README: all listed values are machine-learned estimates of what the stated method would give and should not be cited as calculations or measurements. Some random noise has been added.

Method: surrogate HSE06; property: pairwise binding energy; structure: one Fe atom adsorbed on the sheet in the first coordination shell of an extra B atom on the monolayer in monolayer MoTe2 (remark: all defects neutral); value: 0.0 eV.
With surrogate HSE06, the defect-pair binding energy (all species neutral, positive for attraction) for the N monovacancy paired with one F atom in place of a host N atom at nearest-neighbour distance in BN (P63/mmc) is 4.1 eV.
The surrogate HSE06 number for the defect-defect binding energy of In2O3 (Ia-3) containing Se substituting for O and substitutional Ca on the In site as nearest neighbours (remark: all defects neutral) is 0.5 eV.
Method: surrogate HSE06; property: association energy (energy released on pairing, with all species neutral); structure: a single Br atom replacing Se paired with one Si atom in place of a host Se atom at nearest-neighbour distance in WSe2 (P63/mmc); value: about 0.68 eV.
The short answer is that the surrogate HSE06 pair binding strength (energy by which the neutral pair lies below its separate neutral constituents) for the O interstitial and interstitial Nb side by side in Al2O3 (C2/m) is about 5.3 eV.
For the nearest-neighbour configuration of S at a site normally held by As and an interstitial F atom in BAs (F-43m), the pair binding energy (energy of the isolated neutral defects minus that of the neutral pair) at the surrogate HSE06 level of theory is 2.2 eV.
Our surrogate HSE06 estimate of the defect-pair binding energy for Au at a site normally held by Al and a single Co interstitial in adjacent positions in the Al2O3 (R-3c) lattice (remark: all defects neutral) is 6.0 eV.
The surrogate HSE06 pair dissociation energy (energy needed to split the neutral pair into isolated neutral defects) for the nearest-neighbour pair of one P atom in place of a host Si atom and Ge occupying one Si site in Si3N4 (P63/m) is 1.4 eV.
When the nearest-neighbour pair of interstitial B and one Bi atom in place of a host S atom in zinc-blende ZnS is treated with surrogate HSE06, the defect binding energy (pair and separate parts all uncharged, positive means bound) is 2.8 eV.
Within the surrogate HSE06 approximation, the complex binding energy (sum of the two neutral formation energies minus that of the neutral pair) for a defect pair in tetragonal SrTiO3 with the Cr-on-Sr substitution next to an interstitial H atom takes the value 1.2 eV.
Using surrogate HSE06, we find that the pair binding energy (energy of the isolated neutral defects minus that of the neutral pair) for the nearest-neighbour configuration of one Ni atom in an interstitial position and the P_O substitutional defect in ZnO is 2.1 eV.
The surrogate HSE06 functional places the pair stabilization energy (energy saved by combining two neutral defects into a neutral complex) for Ru at an interstitial site directly beside C at an interstitial site in In2O3 at 1.46 eV.
If surrogate HSE06 is used for the 1NN complex of Sb on the S sublattice with an added O atom on top of the layer in monolayer WS2, the resulting pairing energy (isolated neutral defects minus neutral pair, positive if bound) is 0.37 eV.
The binding energy (neutral pair relative to its separate neutral parts, positive if bound) for the nearest-neighbour pair of an extra Ag atom between lattice sites and one Ta atom in an interstitial position in zinc-blende GaSb, according to surrogate HSE06, is 0.79 eV.
The surrogate HSE06 number for the neutral-pair binding energy of Mo on the Zr sublattice in the first coordination shell of an extra Mo atom between lattice sites in ZrSiO4 is 5.83 eV.
[surrogate HSE06] The defect-defect binding energy for MgO (Fm-3m) with the Bi_Mg substitutional defect sitting right next to an interstitial Cu atom (remark: all defects neutral) is 0.85 eV.
Using surrogate HSE06, we find that the binding energy (drop in energy from two distant neutral defects to one neutral pair) for the Zn-on-Ce substitution paired with an extra Ni atom between lattice sites at nearest-neighbour distance in CeO2 (Fm-3m) is 5.3 eV.
Next is the V_O defect in the first coordination shell of Ta substituting for Ti in tetragonal SrTiO3, where surrogate HSE06 puts the neutral-state binding energy at -0.06 eV.
